an ML model of a learned potential gives amorphous 88SiO<sub>2</sub>–12TiO<sub>2</sub> (mol%) a dens. of 2.2 g/cm³.